## LuZn2Re2 [I4/mmm]
ML-r2SCAN meta-GGA results
remark: without LO-TO splitting
top zone-centre optical mode: 263 cm-1

## SrBe4O5 [P21/c]
ML-r2SCAN meta-GGA results
remark: without LO-TO splitting
top zone-centre optical mode: 1048 cm-1

## TeS [C2]
ML-r2SCAN+rVV10 results
remark: without LO-TO splitting
top zone-centre optical mode: 340 cm-1

## monoclinic calcium lanthanum gallium telluride Ca2LaGaTe4 [P2_1/c]
ML-r2SCAN+rVV10 results
remark: without LO-TO splitting
top zone-centre optical mode: 196 cm-1

## monoclinic Al35Si2P35 [C2/c]
ML-HSE06 hybrid DFT results
remark: without LO-TO splitting
top zone-centre optical mode: 517 cm-1

## orthorhombic CuBaO2Br [Cmcm]
ML-r2SCAN meta-GGA results
remark: without LO-TO splitting
top zone-centre optical mode: 653 cm-1

## triclinic Al3Lu6AsO16 [P-1]
ML-r2SCAN meta-GGA results
remark: without LO-TO splitting
top zone-centre optical mode: 780 cm-1

## AgMnS3 [P21/m]
ML-r2SCAN+rVV10 results
remark: without LO-TO splitting
top zone-centre optical mode: 407 cm-1

## trigonal intermetallic HfCuSn2 [P-3m1]
ML-r2SCAN meta-GGA results
remark: without LO-TO splitting
top zone-centre optical mode: 194 cm-1

## MgCo2V2O8 [Pm]
ML-r2SCAN+U results
remark: without LO-TO splitting
top zone-centre optical mode: 908 cm-1

## CoV2O6 [Cm]
ML-r2SCAN+U results
remark: without LO-TO splitting
top zone-centre optical mode: 955 cm-1

## rhombohedral YCaNO [R3m]
ML-r2SCAN meta-GGA results
remark: without LO-TO splitting
top zone-centre optical mode: 517 cm-1

## cubic Ga8N7P [F-43m]
ML-r2SCAN+rVV10 results
remark: without LO-TO splitting
top zone-centre optical mode: 678 cm-1

## tetragonal ScAgGeS4 [I-4]
ML-r2SCAN+rVV10 results
remark: without LO-TO splitting
top zone-centre optical mode: 408 cm-1

## BaHfSi3O9 [P-1]
ML-r2SCAN meta-GGA results
remark: without LO-TO splitting
top zone-centre optical mode: 1126 cm-1

## cubic intermetallic NiRhBe6 [Fm-3m]
ML-r2SCAN meta-GGA results
remark: without LO-TO splitting
top zone-centre optical mode: 655 cm-1